# Neural-network predictions for known or invented materials (not calculations)

When the (10-11) surface plane of Ca3ZrN3 [R-3] (from the bulk band edges) is calculated with ML-DFT-HSE06, the E_vac − E_VBM is 2.74 eV. When MnRh2Cr2S6 [C2/m] is calculated with ML-DFT-r2SCAN (remark: without LO-TO splitting), the maximum zone-center phonon frequency (no LO-TO splitting) is 349 cm^-1. When the HgCdS (Hg content 31.25%)/HgMgS (Hg content 68.75%) heterojunction, coherently strained to (001)-oriented InP is calculated with ML-HSE06 with spin–orbit coupling (remark: this method failed a lab check), the conduction band lineup (second layer measured from the first layer) is -0.09 eV. When Al migration by the interstitial mechanism in AlW3Te6 [Imm2] (path: the easiest) is calculated with ML-r²SCAN+rVV10 on a learned potential's paths, the migration barrier is 0.62 eV. We ran ML-DFT-r2SCAN on La5Co2Ag [I4/mcm] and found that its electrical resistivity at 300 K is 189 μΩ-cm. We ran ML-DFT-r2SCAN on LuSi on AlN(0001) and found that its interfacial energy is 1.83 J/m2. When TlPuBr6 [R-3] is calculated with ML-r²SCAN+rVV10, the average electron effective mass is 9.5 m0. When CoAl/AlN(10-10) is calculated with ML-r²SCAN with HSE06 band edges (remark: this method failed a lab check), the n-type Schottky barrier height is 2.60 eV. We ran ML-DFT-r2SCAN on Hf4Fe3Rh [Pmmm] and found that its shear modulus μ is 75 GPa. When Gd3Sc5O12 [Ia-3d] is calculated with ML-DFT-r2SCAN, the enthalpy of formation is -3.77 eV atom⁻¹. When amorphous Si0.61B0.36P0.03O1.84 is calculated with ML-DFT-r2SCAN (remark: a learned potential made the glass), the static dielectric constant ε0 is 3.65. When Sr3Mn2FeO9 [P-3m1] is calculated with ML-DFT-r2SCAN, the free-carrier plasma frequency is 2.10 eV. We ran ML-r²SCAN+rVV10 on amorphous Ge41Sb27In8Se24 (remark: a learned potential made the glass) and found that its energy of formation from the elements is -0.02 eV atom⁻¹. We ran ML-r²SCANh on HfTaAlGaO7 [P-1] and found that its estimated energy gap is 2.61 eV. We ran ML-DFT-HSE06 on the (211) surface plane of cavoite (CaV3O7) (from the bulk band edges) and found that its E_vac − E_VBM is 6.86 eV. When amorphous aluminum lanthanum silicon yttrium oxynitride (Al0.69La0.18Si0.1Y0.03O1.07N0.32) is calculated with ML-r²SCAN+rVV10 (remark: a learned potential made the glass), the energy of formation from the elements is -2.85 eV atom⁻¹. When C16H19ClO3Se [P21] is calculated with ML-r²SCAN+rVV10, the hole effective mass is 10.3 m0. When amorphous Ta56Nb35Bi9 oxide is calculated with ML-r²SCAN+rVV10 (remark: a learned potential made the glass), the energy of formation from the elements is -2.86 eV atom⁻¹. We ran ML-DFT-HSE06 on the (0001) surface plane of RbKCeCl6 [P-31c] (from the bulk band edges) and found that its E_vac − E_VBM is 7.88 eV. When the S self-interstitial in Y2Mn2O3S2 [I-4m2] (growth conditions giving the lowest defect formation energy) is calculated with ML-r²SCAN with HSE06 band edges (remark: further charges may be stable), the formation energy for EF in the middle of the band gap is 1.69 eV. When N incorporated on the O sublattice in BiAlO3 [R3c] is calculated with ML-r²SCAN with HSE06 band edges (remark: further charges may be stable), the E(+1/0) - E_VBM is 0.99 eV. When TmSI [P4/nmm] is calculated with ML-r²SCAN+rVV10, the bulk elastic modulus is 27.8 GPa. We ran ML-PBEsol+U on AlIn5Cu2IrO9 [P-3m1] (remark: without LO-TO splitting) and found that its maximum zone-center phonon frequency (no LO-TO splitting) is 721 cm^-1. When PbNb6Te8 [Cm] is calculated with ML-DFT-r2SCAN, the enthalpy of formation is -0.50 eV atom⁻¹.